The numbers that follow are not calculations or measurements: all are machine-learned estimates of what the specified method would give. Some random noise has been added.

For reference, the ML-r2SCAN interfacial segregation energy for the Ti_i defect at the junction of amorphous SrO and SiGe(001) (remark: an idealized interface; a learned potential made the glass) is -1.5 eV.
With ML-r2SCAN+rVV10, the relaxed adhesion energy (work per area to split the interface, minimized over which surface keeps the impurity) for NiAl(110)/Ta-ended Ta2B(001) (CuAl2 structure) with 13.5 Cl atoms per square nanometre between film and substrate (remark: this method has passed no lab check, and failed one on pairs that react) is 1.2 J/m².
Note on the nearest-neighbour pair of a single vanadium interstitial and the Hf_i defect in zircon, ZrSiO4: binding energy (neutral pair relative to its separate neutral parts, positive if bound) with ML-HSE06 is 0.2 eV.
Method: ML-HSE06; property: association energy (energy released on pairing, with all species neutral); structure: the nearest-neighbour configuration of a single Zr atom replacing Ga and Mo on the Ga sublattice in GaP; value: 0.8 eV.
In ML-r2SCAN, the segregation energy (energy change on moving the dopant from inside the semiconductor to its most stable interface site) associated with one Cu atom in an interstitial position at the interface of Ti2Cu3 on Si(110) (remark: an idealized interface) is -1.9 eV.
Question: For the product of a single Ru interstitial falling into a vacancy on the Ti sublattice in tetragonal SrTiO3, what is the binding energy (drop in energy from two distant neutral defects to one neutral pair) in ML-HSE06? Answer: 9.4 eV.
For one Cr atom in an interstitial position held at a vacancy whose nearest neighbours include four Bi in Ge, the neutral-interstitial binding energy at the ML-HSE06 level of theory is 0.83 eV.
The ML-r2SCAN data give the work of adhesion (energy per area to part the interface into relaxed surfaces, leaving the impurity where the energy is lower) for Re(0001) in contact with Ta-ended CuAl2-type Ta2B(001) across an interface containing 7.0 atoms/nm² of C (remark: not checked against measurements) as 4.8 J/m².
Within the ML-HSE06 approximation, the pair stabilization energy (energy saved by combining two neutral defects into a neutral complex) for In2O3 containing the Te_O substitutional defect and the B_In substitutional defect as nearest neighbours takes the value 1.7 eV.
For the Zr-on-Ge substitution with a single Al interstitial as its nearest neighbour in SiGe, ordered as zinc blende (the real alloy is random), the binding energy (separated minus paired, all defects neutral) expected from ML-HSE06 is 2.8 eV.
The stepwise interstitial binding energy obtained with ML-HSE06 for an interstitial Co atom bound to a vacancy with two C on neighbouring lattice sites in germanium (remark: all defects neutral) is 3.6 eV.
